* cubic potassium chloride (100) on a monoclinic indium germanate (110) substrate, fit 2: ML-r2SCAN+rVV10 (remark: this method failed a lab check) work of separation 0.48 J/m²
* hexagonal molybdenum mononitride (10-10) on a β-Mo2N(100) substrate, fit 2: ML-r2SCAN+rVV10 (remark: this method failed a lab check) work of separation 4.18 J/m²
* cubic rubidium bromide (100) on a cubic strontium titanate (110) substrate, fit 2: ML-r2SCAN+rVV10 (remark: this method failed a lab check) work of separation 0.35 J/m²
* C2/m BaBiO3(10-1) on P-4m2 AlInAs2(100) [zincblende (110)]: ML-r2SCAN+rVV10 (remark: this method failed a lab check) work of separation 2.19 J/m²
* tetragonal Nb3Si2(100) on a fluorite calcium fluoride (110) substrate: ML-r2SCAN+rVV10 (remark: this method failed a lab check) work of separation 1.10 J/m²
* tetragonal copper dialuminide (101) on a cubic MgAu(110) substrate: ML-r2SCAN+rVV10 (remark: this method failed a lab check) work of separation 2.03 J/m²
* cubic dysprosium oxide (110) on an orthorhombic niobium monoboride (010) substrate, fit 3: ML-r2SCAN+rVV10 (remark: this method failed a lab check) work of separation 2.28 J/m²
* cubic xenon(100) on a fluorite thorium dioxide (110) substrate: ML-r2SCAN+rVV10 (remark: this method failed a lab check) work of separation 0.20 J/m²
* tetragonal barium tritelluride (100) on a zircon-type terbium arsenate (100) substrate: ML-r2SCAN+rVV10 (remark: this method failed a lab check) work of separation 0.53 J/m²
* R-3 Ba2BiSbO6(10-14) on P4bm Ba2TiSi2O8(100): ML-r2SCAN+rVV10 (remark: this method failed a lab check) work of separation 1.29 J/m²
* fcc silver(111) on a cubic rubidium bromide (100) substrate: ML-r2SCAN+rVV10 (remark: this method failed a lab check) work of separation 0.36 J/m²
* Pnma NiGe(011) on Fm-3m Cu(100), fit 3: ML-r2SCAN+rVV10 (remark: this method failed a lab check) work of separation 2.67 J/m²
* cubic yttrium phosphide (100) on a tin selenide (010) (Cmcm) substrate: ML-r2SCAN+rVV10 (remark: this method failed a lab check) work of separation 0.62 J/m²
* cubic nickel monoaluminide (110) on a hexagonal zinc oxide (0001)B substrate, fit 3: ML-r2SCAN+rVV10 (remark: this method failed a lab check) work of separation 2.23 J/m²
* R-3m Tl2O(0001) on P6222 NbGe2(0001): ML-r2SCAN+rVV10 (remark: this method failed a lab check) work of separation 1.01 J/m²
* cubic gallium phosphide (110) on a cubic hafnium nitride (100) substrate: ML-r2SCAN+rVV10 (remark: this method failed a lab check) work of separation 1.58 J/m²